Approximate values from a learned model for possibly hypothetical materials

ML-r2SCAN run on Be6WSc2 [#191] finished: imaginary part of the dielectric constant due to interband transitions at 1.25 eV = 27.0
ML-r2SCAN run on NbZr3Hf2S6 [#12] finished: imaginary part of the dielectric constant due to interband transitions at 1.25 eV = 29.0
ML-r2SCAN run on Tl3Y [#221] finished: imaginary part of the dielectric constant due to interband transitions at 1.25 eV = 33.9
ML-r2SCAN run on AuPt3Sb8 [#148] finished: imaginary part of the dielectric constant due to interband transitions at 1.25 eV = 24.2